Estimates, from a fitted model

Yes — the room-temperature ML-estimated bulk modulus of HgTe0.9S0.1 is 48.7 GPa.
Yes — the room-temperature ML-estimated bulk modulus of EuTa3O9 is 218 GPa.
Yes — the room-temperature ML-estimated bulk modulus of Zn2GeS4 is 55 GPa.
Yes — the room-temperature ML-estimated bulk modulus of Rb3VFe3S7 is 32.3 GPa.
Yes — the room-temperature ML-estimated bulk modulus of Rh0.194Pd0.776S2 is 56 GPa.
Yes — the room-temperature ML-estimated bulk modulus of Pr2V9O9 is 154 GPa.